Surrogate-model predictions

Calculations on the Se<sub>Si</sub>–Zn<sub>C</sub> complex in 3C-SiC with ML-estimated DFT-HSE06 yield a binding energy (positive if they attract) (Se_Si(+2) + Zn_C(-2) → Se_Si–Zn_C(0)) of 3.13 eV.
Calculations on the Te<sub>S</sub>–Li<sub>i</sub> complex in 2H-MoS<sub>2</sub> with surrogate DFT-HSE06 yield a binding energy (positive if they attract) (Te_S(0) + Li_i(+1) → Te_S–Li_i(+1)) of 0 eV.
Calculations on the K<sub>La</sub>–Si<sub>O</sub> complex in rhombohedral LaAlO<sub>3</sub> [R-3c] with ML-predicted DFT-HSE06 (remark: shallow levels aren't counted) yield a transition level above valence band (-3/-4) of 4.1 eV.
With surrogate DFT-HSE06, we obtain for the F<sub>O</sub>–N<sub>O</sub> complex in wurtzite BeO [P6<sub>3</sub>mc] a binding energy (positive if they attract) (F_O(+1) + N_O(0) → F_O–N_O(+1)) of 0.15 eV.
Calculations on Mn migration by the vacancy mechanism in C [Fd-3m] (diamond-cubic, on C's site, paired with a vacancy of C, charge +1) with ML-estimated DFT-r2SCAN yield a migration barrier of 8.01 eV.
Calculations on the Ca<sub>Ti</sub>–V<sub>O</sub> complex in antiferrodistortive SrTiO<sub>3</sub> with ML-predicted DFT-HSE06 yield a binding energy (positive if they attract) (Ca_Ti(-2) + v_O(+2) → Ca_Ti–v_O(0)) of 0.23 eV.
With surrogate DFT-HSE06, we obtain for Zr on Ga's site next to interstitial K in InGaZnO4 [P2/m] (an ordered alloy) a binding energy (positive if they attract) (between neutral defects) of -0.22 eV.
Calculations on Y on Ga's site next to interstitial Fe in wurtzite GaN [P63mc] with ML-predicted DFT-HSE06 yield a binding energy (positive if they attract) (between neutral defects) of 0.29 eV.
With ML-predicted DFT-HSE06, we obtain for a pair made of an interstitial nitrogen atom and an interstitial vanadium atom in monoclinic HfO<sub>2</sub> [P2<sub>1</sub>/c] (remark: shallow levels aren't counted) a transition level above valence band (0/-1) of 3.95 eV.
With ML-estimated DFT-HSE06, we obtain for the La<sub>Sn</sub>–Sc<sub>Sn</sub> complex in cassiterite (SnO<sub>2</sub>) (remark: shallow levels aren't counted) a transition level above valence band (0/-1) of 1.1 eV.
With surrogate DFT-HSE06, we obtain for the Mg<sub>Ge</sub>–Sr<sub>Ge</sub> complex in α-quartz GeO<sub>2</sub> [P3<sub>1</sub>21] (remark: shallow levels aren't counted) a transition level above valence band (0/-1) of 2.71 eV.
With estimated DFT-HSE06, we obtain for interstitial Cu next to interstitial Mn in α-Al2O3 [R-3c] (remark: shallow levels aren't counted) a transition level above valence band (0/-1) of 7.52 eV.
Calculations on the Ti<sub>Zr</sub>–Cr<sub>i</sub> complex in m-ZrO<sub>2</sub> with ML-predicted DFT-HSE06 yield a binding energy (positive if they attract) (Ti_Zr(0) + Cr_i(+1) → Ti_Zr–Cr_i(+1)) of 0.42 eV.
With surrogate DFT-HSE06, we obtain for S on P's site next to Sb on In's site in zinc-blende InP [F-43m] a binding energy (positive if they attract) (S_P(+1) + Sb_In(+1) + e⁻ → S_P–Sb_In(+1)) of 0.14 eV.
Calculations on the Ga<sub>O</sub>–La<sub>In</sub> complex in bixbyite In<sub>2</sub>O<sub>3</sub> with ML-estimated DFT-HSE06 (remark: shallow levels aren't counted) yield a transition level above valence band (0/-1) of 2.44 eV.
Calculations on Bi on Si's site next to interstitial Li in diamond cubic Si [Fd-3m] with ML-predicted DFT-HSE06 yield a binding energy (positive if they attract) (between neutral defects) of 0.18 eV.
Calculations on Al migration by the interstitial mechanism in ZnTe [F-43m] (zinc-blende, charge +3) with ML-predicted DFT-HSE06 yield a migration barrier of 0.95 eV.
With ML-predicted DFT-HSE06, we obtain for the As<sub>Ga</sub>–La<sub>Ga</sub> complex in β-Ga<sub>2</sub>O<sub>3</sub> a binding energy (positive if they attract) (As_Ga(0) + La_Ga(0) → As_Ga–La_Ga(0)) of 0.25 eV.
With ML-predicted DFT-HSE06, we obtain for zirconium diffusing interstitially in AlAs [F-43m] (zinc-blende, doubly positive) a migration barrier of 1.95 eV.
Calculations on the Si<sub>B</sub>–Sr<sub>B</sub> complex in hexagonal BN with estimated DFT-HSE06 yield a binding energy (positive if they attract) (Si_B(+1) + Sr_B(0) → Si_B–Sr_B(+1)) of 0.96 eV.
Calculations on the Mo<sub>Al</sub>–N<sub>i</sub> complex in wurtzite AlN with surrogate DFT-HSE06 yield a binding energy (positive if they attract) (between neutral defects) of 2.98 eV.
Calculations on silicon diffusing interstitially in CaF<sub>2</sub> [Fm-3m] (fluorite-type, doubly positive) with ML-estimated DFT-r2SCAN yield a migration barrier of 1.44 eV.
With estimated DFT-HSE06, we obtain for the Ba<sub>Si</sub>–Mg<sub>Si</sub> complex in sinoite (Si<sub>2</sub>N<sub>2</sub>O) (remark: shallow levels aren't counted) a transition level above valence band (+1/0) of 0.73 eV.
Calculations on the As<sub>Mg</sub>–Ge<sub>Mg</sub> complex in MgO [Fm-3m] with ML-predicted DFT-HSE06 (remark: shallow levels aren't counted) yield a transition level above valence band (-1/-2) of 6.18 eV.
With estimated DFT-HSE06, we obtain for the C<sub>Zn</sub>–V<sub>O</sub> complex in B4 ZnO (remark: shallow levels aren't counted) a transition level above valence band (+2/+1) of 2.15 eV.
Calculations on Na migration by the interstitial mechanism in Y2O3 [Ia-3] (bixbyite, charge +1) with ML-estimated DFT-r2SCAN yield a migration barrier of 1.43 eV.
With ML-estimated DFT-HSE06, we obtain for the Ba<sub>Zr</sub>–C<sub>O</sub> complex in ordered Hf<sub>0.5</sub>Zr<sub>0.5</sub>O<sub>2</sub> [Pc] (ordered alloy) a binding energy (positive if they attract) (Ba_Zr(-2) + C_O(0) → Ba_Zr–C_O(-2)) of 0.98 eV.
Calculations on Mn migration by the vacancy mechanism in TiO2 [P42/mnm] (rutile, on Ti's site, paired with a vacancy of Ti, charge -1) with ML-estimated DFT-HSE06 yield a migration barrier of 2.19 eV.
With ML-estimated DFT-HSE06, we obtain for the Zn<sub>Si</sub>–N<sub>i</sub> complex in alpha-quartz SiO<sub>2</sub> [P3<sub>2</sub>21] (remark: shallow levels aren't counted) a transition level above valence band (0/-1) of 2.62 eV.
Calculations on molybdenum diffusing interstitially in BAs [F-43m] (zinc-blende, triply positive) with surrogate DFT-r2SCAN yield a migration barrier of 2.6 eV.
Calculations on V<sub>O</sub>-mediated P<sub>O</sub> diffusion in La<sub>2</sub>O<sub>3</sub> [P-3m1] (hexagonal, singly negative) with ML-estimated DFT-r2SCAN yield a migration barrier of 2.7 eV.
With ML-estimated DFT-r2SCAN, we obtain for iron diffusing interstitially in ordered Si<sub>0.5</sub>Ge<sub>0.5</sub> [F-43m] (ordered zinc-blende, triply positive) a migration barrier of 0.89 eV.